These calculated values have been blurred a little, so none is exact.

The pair binding energy (neutral pair from neutral constituents, positive if bound) that approximate HSE06 assigns to Cl on O's site next to N on O's site in α-Al2O3 (R-3c) is 6.53 eV.
The pair binding energy (neutral pair from neutral constituents, positive if bound) obtained with approximate HSE06 for N on S's site next to a vacancy of W in 2H-WS2 (P63/mmc) is -0.1 eV.
As for C on Ga's site next to C on Ga's site in wurtzite GaN (P63mc), the pair binding energy (neutral pair from neutral constituents, positive if bound) with approximate HSE06 comes out at 2.1 eV.
Here the pair binding energy (neutral pair from neutral constituents, positive if bound) for In on Si's site next to interstitial Ni in diamond cubic Si (Fd-3m) is given by approximate HSE06 as 1.01 eV.
For Ca on Ga's site next to Mn on Ga's site in wurtzite GaN (P63mc), we find the approximate HSE06 pair binding energy (neutral pair from neutral constituents, positive if bound) to be about 0.47 eV.
In the approximate HSE06 description of the complex formed by a carbon-on-silicon antisite defect and a boron substitutional on silicon (C_Si–B_Si) in 4H-SiC, the pair binding energy (neutral pair from neutral constituents, positive if bound) is about 0.7 eV.
The approximate HSE06 functional places the pair binding energy (neutral pair from neutral constituents, positive if bound) for the complex formed by an yttrium substitutional on zirconium and a titanium substitutional on zirconium (Y_Zr–Ti_Zr) in monoclinic ZrO₂ (P2₁/c, #14) at 0.3 eV.
Note on Ag on Zn's site next to N on O's site in wurtzite ZnO (P63mc): pair binding energy (neutral pair from neutral constituents, positive if bound) with approximate HSE06 is 1.34 eV.
The predicted pair binding energy (neutral pair from neutral constituents, positive if bound) for Sn on Ga's site next to Zn on Ga's site in wurtzite GaN (P63mc), using approximate HSE06, is about 3.6 eV.
